Neural-network predictions

[ML-r2SCAN+rVV10] 1L HfS₂ on an Ir(111) electrode: work of adhesion W_adh for rigid separation = 1.37 J m⁻²
[ML-HSE06 hybrid DFT] As1 F1 Li6 S5 (#9): high-frequency relative permittivity = 3.62
[ML-r2SCAN+rVV10] 1L ZrNCl on a Ta₂Se electrode: work of adhesion W_adh for rigid separation = 0.31 J m⁻²
[ML-r2SCAN meta-GGA] Ba6 Cr3 Mn5 Pd2 Sr2 (#11): free-carrier plasma frequency = 1.27 eV
[ML-HSE06 + spin-orbit coupling] In₀.₆₈₇₅Al₀.₁₂₅Ga₀.₁₈₇₅As/Zn₀.₃₁₂₅Cd₀.₁₈₇₅Mg₀.₅S₀.₄₃₇₅Se₀.₅₆₂₅, (001) orientation, at the in-plane lattice constant of GaSb (remark: this method failed a lab check): valence band offset E_v(In₀.₆₈₇₅Al₀.₁₂₅Ga₀.₁₈₇₅As) − E_v(Zn₀.₃₁₂₅Cd₀.₁₈₇₅Mg₀.₅S₀.₄₃₇₅Se₀.₅₆₂₅) = 1.23 eV
[ML-r2SCAN+rVV10 with HSE06 band edges] Sn(100)/ZnF₂(110) interface (remark: this method failed a lab check): φ_Bn = 0.95 eV
[an ML model of the study of a defect (r2SCAN+rVV10, against HSE06's band edges)] potassium bismuth oxide K₃BiO (#12), interstitial N atom (remark: further charges may be stable): defect formation enthalpy at mid-gap E_F under the growth conditions most favourable to the defect = 2.55 eV
[ML-r2SCAN+U] Fe2 Gd1 O6 Tl2 Y1 (#2): electron band mass = 0.53 mₑ
[ML-RPBE] intermetallic La₈Au₂Ga(001) surface (#12): DFT-RPBE adsorption energy E_ads of H = -0.72 eV
[an ML model of the study of a defect (r2SCAN+rVV10, against HSE06's band edges)] As2 S1 Te2 (#166), Sn replacing As (remark: further charges may be stable): defect formation enthalpy at mid-gap E_F under the growth conditions most favourable to the defect = 0.43 eV
[ML-HSE06 hybrid DFT] CsSb(SeO4)2 (R-3): predicted band gap E_g = 4.07 eV
[ML-r2SCAN meta-GGA] lanthanum gallium antimonide La₃Ga₄Sb (#2): bulk modulus B = 64 GPa
[ML-r2SCAN+rVV10] AlAu4 (I4/m): predicted band gap E_g = 0.00 eV
[ML-r2SCAN and r2SCAN+rVV10] As1 Sb1 Sr3 (#59): high-frequency relative permittivity = 8.01
[ML-r2SCAN meta-GGA] As4 Ba17 O15 P6 Se3(100) surface (#36): surface energy = 0.46 J m⁻²
[ML-r2SCAN meta-GGA] beryllium zinc phosphide BeZnP₄ (#20), neutral missing P atom, P-rich growth conditions: energy of formation = 2.51 eV
[ML-r2SCAN+rVV10] SnCaCdTe3 (P-1): electron band mass = 0.38 mₑ
[ML-r2SCAN meta-GGA] sodium cadmium aluminum fluoride NaCd₂AlF₈ (#55): bulk modulus B = 75 GPa
[ML-r2SCAN+rVV10] Sr2FeSbSe5 (Pnma): effective mass (holes) = 3.4 mₑ
[ML-r2SCAN+rVV10 with HSE06 band edges] film of Li₂Se(111) on Ge₄As₂Te₇(0001): valence band offset E_v(Li₂Se) − E_v(Ge₄As₂Te₇) = -0.61 eV
[ML-r2SCAN meta-GGA] dysprosium magnesium sulfide Dy₂MgS₄ (#36) (remark: 4f levels left out): predicted band gap E_g = 1.62 eV
[ML-HSE06 + spin-orbit coupling] ZnTe/CdS₀.₅₆₂₅Se₀.₄₃₇₅, (001) orientation, at the in-plane lattice constant of Zn₀.₅Cd₀.₅Te (remark: this method failed a lab check): conduction band offset E_c(CdS₀.₅₆₂₅Se₀.₄₃₇₅) − E_c(ZnTe) = -1.17 eV
[ML-r2SCAN+rVV10] indium tantalum selenide InTa₂Se₄ (#194): predicted band gap E_g = 0.00 eV
[ML-HSE06 hybrid DFT] Bi2 Br3 Cd1 Dy3 F2 H8 O2 (#143) (remark: 4f levels left out): predicted band gap E_g = 3.04 eV